According to ML-r²SCAN, germanium in palladium at 750 K has a free energy of segregation to grain boundaries of -0.59 eV.
At the ML-r²SCAN level, N in Pt at 400 K shows a free energy of segregation to grain boundaries of -0.45 eV.
At the ML-r²SCAN level, niobium in platinum at 600 K shows a free energy of segregation to grain boundaries of -0.07 eV.
According to ML-r²SCAN, As in Co at 550 K has a free energy of segregation to grain boundaries of -0.58 eV.